Estimates, from a fitted model

For each compound: ML-estimated volume per atom [Å³ per atom]; ML-estimated Debye temperature [K]; ML-estimated thermal conductivity [W/(m K)]; ML-estimated H_V [GPa]; ML-estimated formation enthalpy [eV/atom]
Na₃ErSi₂S₇ = 23 280 1.00 2.2 -1.42
CuSi₂P₂S₁₀ = 23 260 2.68 2.6 -0.51
Lu₅Cl₉ = 26 190 2.95 2.1 -2.18
NiAg₂TiS₄ = 19.1 230 0.79 2.0 -0.69
SiRu₂P₅Cl₆O₅ = 22 220 2.65 3.0 -1.34
MnCo = 11.8 470 56 4.2 -0.15
In₂Pb₄SO₁₀ = 16.1 220 1.21 2.6 -1.50
Ca₂CuH₆O₆ = 8.9 490 3.08 3.8 -1.69
VGeCuN = 11.7 400 14.1 4.9 -0.43
Bi₃WS₃Cl₈F₃ = 25 160 0.60 1.1 -1.17
Y2Hf3Ga6 = 19.7 310 14.6 4.7 -0.63
Pr₂CoO₄ = 13.3 390 2.74 7.1 -2.98
Co22Re = 11.3 440 48.0 2.4 0.04
HfLi₄Se₂O₁₀ = 11.5 420 1.96 3.7 -2.02
AsH4CrO2 = 10.5 330 2.66 2.5 -0.84
LaS3Cl10 = 29 160 0.86 0.8 -1.04
I-4 ZnAlGaO4 = 11.6 530 8.4 9 -2.59
Nd₂AlO₄F = 13.9 430 3.07 7.1 -3.81
Cu₆Ge₃Pb₂Ru₃ = 15.2 250 9.4 4.5 -0.06
Y₆ReO₁₂ = 13.4 470 3.06 10 -3.51
Ag₂Si₅H₅SNF₂ = 14.8 270 1.46 2.6 -0.57
ErAsSe4 = 26 200 1.37 1.8 -0.88
Eu3MnBi5 = 31 130 3.92 1.2 -0.75
AsF₉AuC₃I₃ = 21 130 0.83 1.5 -1.23
RbGa = 38 150 1.72 1.0 -0.17
K₂GeO₂.₇Br₀.₃ = 18.8 310 1.43 2.3 -2.07
P6₃/mmc Mn₂SnC = 13.1 350 12.6 3.2 -0.09
K₂ZnSnCl₈ = 28 170 0.76 0.65 -1.62
BiAs3O9 = 13.1 360 2.44 5.8 -1.38
Rb₃Ag₂SnAs₃ = 31 170 0.85 1.7 -0.40
TiPd₈ = 14.7 300 34.8 2.3 -0.30
Li4CdC3BrN3O3 = 14.1 310 1.77 2.1 -1.15